Neural-network predictions for known or invented materials.

Task: estimate the ML-r2SCAN+rVV10 with HSE06 band edges result for the In$_{Sn}$ defect in tin(IV) iodate (Sn(IO$_{3}$)$_{4}$) [P-1] (remark: further charges may be stable).
Answer: transition level above valence band (0/-1) 0.8 eV

Q: What does ML-hybrid DFT (HSE06) give for the As$_{Si}$ defect in silicon diselenide (SiSe$_{2}$) [Ibam] (remark: further charges may be stable)?
A: The transition level above valence band (0/-1) is 1.5 eV.

Q: What does ML-DD-RSH-CAM give for the Zn$_{Ca}$ defect in tetragonal garnet calcium metagermanate (remark: further charges may be stable)?
A: The transition level above valence band (0/-1) is 6.0 eV.

Q: What does ML-DD-RSH-CAM give for the Sb$_{Ge}$ defect in Ge$_{3}$Si$_{13}$ [P1] (remark: further charges may be stable)?
A: The transition level above valence band (0/-1) is 1.4 eV.

Q: What does ML-DD-RSH-CAM give for Ag vacancy in AgNiSbS3 [P212121] (remark: further charges may be stable)?
A: The transition level above valence band (0/-1) is 0.1 eV.

Task: estimate the ML-r2SCAN with HSE06 band edges result for the H$_{i}$ defect in AEL-type aluminum phosphate (remark: further charges may be stable).
Answer: transition level above valence band (0/-1) 4.8 eV

Q: What does ML-hybrid DFT (HSE06) give for N on S's site in HfSi3S8 [P21] (remark: further charges may be stable)?
A: The transition level above valence band (0/-1) is 0.7 eV.

Q: What does ML-r2SCAN with HSE06 band edges give for Li on Sr's site in SrSO4 [Pnma] (remark: further charges may be stable)?
A: The transition level above valence band (0/-1) is 1.6 eV.